ZnCdSe2S3 [No. 62] by ML-r2SCAN and r2SCAN+rVV10 => low-frequency dielectric constant 10.2
interface of KSb0.5Ta0.5O3 with Pb0.5Ba0.5HfO3, (001) orientation, at the in-plane lattice constant of BiAl0.25Sc0.75O3 by an ML model of a dielectric-dependent hybrid + SOC (remark: this method failed a lab check) => conduction-band offset (Ba0.5Pb0.5HfO3 minus KTa0.5Sb0.5O3) -0.08 eV
Gd4Ga4Ge8Te21O7 [No. 4] by ML-r2SCAN0 => high-frequency dielectric constant 7.13
InP(100)/Hf3Si2 interface by ML-DFT (r2SCAN) => interfacial energy γ 0.11 J/m^2